These calculated values have been blurred a little, so none is exact.

Q: What is the approximate r²SCAN+rVV10 with HSE06 band edges band offset CBM(SbI3) − CBM(GaSe) for SbI3/GaSe bilayer? A: -0.15 eV.
Here the band offset CBM(MoTe2) − CBM(PtO2) for MoTe2/PtO2 bilayer is given by approximate r²SCAN+rVV10 with HSE06 band edges as about 0.85 eV.
Density functional theory with approximate r²SCAN+rVV10 with HSE06 band edges puts the band offset CBM(SnSb2Te4) − CBM(PtTe2) for SnSb2Te4/PtTe2 bilayer at -0.85 eV.
For MoO3/ZrNCl bilayer (remark: unreliable, as it has next to no gap), the band offset CBM(MoO3) − CBM(ZrNCl) expected from approximate r²SCAN+rVV10 with HSE06 band edges is about -2.4 eV.
Approximate r²SCAN+rVV10 with HSE06 band edges predicts the band offset CBM(WTeS) − CBM(PtSeS) for WTeS/PtSeS bilayer to be about 0.2 eV.
In the approximate r²SCAN+rVV10 with HSE06 band edges description of MoSi2N4/WSTe bilayer, the band offset CBM(MoSi2N4) − CBM(WSTe) is -0.88 eV.
In the approximate r²SCAN+rVV10 with HSE06 band edges description of GaS/Sb2Te3 bilayer, the band offset CBM(GaS) − CBM(Sb2Te3) is about 0.95 eV.
The approximate r²SCAN+rVV10 with HSE06 band edges value of the band offset CBM(CdPSe3) − CBM(WTe2) for CdPSe3 on WTe2 is -0.20 eV.
We consider SiH/Cu2WS4 bilayer, for which the approximate r²SCAN+rVV10 with HSE06 band edges band offset CBM(SiH) − CBM(Cu2WS4) is about 1.30 eV.
Q: What is the approximate r²SCAN+rVV10 with HSE06 band edges band offset CBM(WSeS) − CBM(PtTe2) for WSeS/PtTe2 bilayer? A: about 0.03 eV.
The approximate r²SCAN+rVV10 with HSE06 band edges value of the band offset CBM(InOCl) − CBM(SnS2) for InOCl/SnS2 bilayer is 0.3 eV.
Approximate r²SCAN+rVV10 with HSE06 band edges band offset CBM(Mo0.75W0.25Te2) − CBM(WS2) for Mo0.75W0.25Te2/WS2 bilayer: 0.37 eV.
